Machine-learning estimates, not calculations

ML-estimated r2SCAN+rVV10 run on Ti3O(0001) with a MoGe2(100) overlayer finished: ideal work of separation = 4.1 J/m^2
ML-estimated r2SCAN+rVV10 run on Sn(100) on a LiCl(110) substrate (remark: this method failed a lab check: a work of adhesion's change between two substrates) finished: ideal work of separation = 0.3 J/m^2
ML-estimated r2SCAN+rVV10 run on TmOI(001) with a MgO2H2(0001) overlayer finished: ideal work of separation = 0.2 J/m^2
ML-estimated r2SCAN+rVV10 run on P4/mmm TiAl(001) on R-3m LiPb(11-20) finished: ideal work of separation = 2.4 J/m^2
ML-estimated r2SCAN+rVV10 run on RbLaS2(0001) with a GdVO4(100) overlayer finished: ideal work of separation = 0.3 J/m^2
ML-estimated r2SCAN+rVV10 run on CuGaS2(110) with a ZrIr3(100) overlayer (remark: this method failed a lab check: work of separation) finished: ideal work of separation = 2.4 J/m^2
ML-estimated r2SCAN+rVV10 run on BaNiF6(11-20) with a TiGe2(010) overlayer (remark: this method failed a lab check: work of separation) finished: ideal work of separation = 2.4 J/m^2
ML-estimated r2SCAN+rVV10 run on TiSi2(001) [Fddd] with a HoRh(111) overlayer finished: ideal work of separation = 3.8 J/m^2
ML-estimated r2SCAN+rVV10 run on Ti4O5(100) with a hexagonal Co(10-10) overlayer finished: ideal work of separation = 3.5 J/m^2
ML-estimated r2SCAN+rVV10 run on Al(100) with a Co2FeAl(111) overlayer finished: ideal work of separation = 4.2 J/m^2
ML-estimated r2SCAN+rVV10 run on ScVO4(101) with a Cr3C(010) overlayer (remark: this method failed a lab check: work of separation) finished: ideal work of separation = 2.3 J/m^2
ML-estimated r2SCAN+rVV10 run on Fe2O3(0001) with a BaAgSb(0001) overlayer finished: ideal work of separation = 1.5 J/m^2